Estimates, from a fitted model

Table. ML-estimated mean atomic volume [Å³ per atom].
S$_{3}$O$_{9}$Cl 15.75
K$_{2}$OsF$_{6}$ 15.10
CuH$_{8}$P$_{4}$O$_{5}$ 11.36
AsF5N2OSe2Si 17.59
Ce2CuP3 21.2
Sm$_{2}$Te$_{2}$S$_{2}$O$_{13}$ 14.11
VGeRh$_{2}$ 13.58
Sr$_{3}$ReBr$_{2}$S$_{5}$ 25.9
KY2OsO6 13.66
La$_{5}$I$_{3}$B$_{2}$ (I2$_{1}$3) 29.9
Ga$_{2}$CuPdO$_{5}$ 10.90
NaSr$_{7}$FeP$_{3}$F$_{9}$ 18.75
AlOPrSi 18.46
Cs$_{2}$Nb$_{6}$PtF$_{18}$ (R$\bar{3}$) 15.49
Rh$_{2}$WO$_{6}$ 10.73
MgS$_{3}$Ni$_{2}$ 15.62